Machine-learning estimates, not calculations

NaI(110)/ZnSe(110) was studied in ML-estimated r2SCAN+rVV10, where its work of interfacial separation equals 0.26 J/m². Within ML-estimated r2SCAN+rVV10, hexagonal Co(10-10)/PtSn(10-10) is found to have a work of interfacial separation of 2.79 J/m². Within ML-estimated r2SCAN+rVV10, Mo<sub>2</sub>N(001)/LaTe(100) is found to have a work of interfacial separation of 1.41 J/m². F-43m AgI(110) on Pnma La2TiO5(100) was studied in ML-estimated r2SCAN+rVV10, where its work of interfacial separation equals 0.63 J/m². Within ML-estimated r2SCAN+rVV10, Pnma IrSi(011) on P63/mmc Cd(0001) is found to have a work of interfacial separation of 1.71 J/m². Ba<sub>2</sub>HfS<sub>4</sub>(001)/SrZnF<sub>4</sub>(001) was studied in ML-estimated r2SCAN+rVV10, where its work of interfacial separation equals 0.63 J/m². Within ML-estimated r2SCAN+rVV10, Fm-3m Cu(100) on R-3m RbTbSe2(10-14) (remark: this method failed a lab check: work of separation) is found to have a work of interfacial separation of 0.93 J/m². Pt<sub>2</sub>Ge<sub>3</sub>(100)/Mg<sub>2</sub>Ge(110) was studied in ML-estimated r2SCAN+rVV10 (remark: this method failed a lab check: work of separation), where its work of interfacial separation equals 1.91 J/m².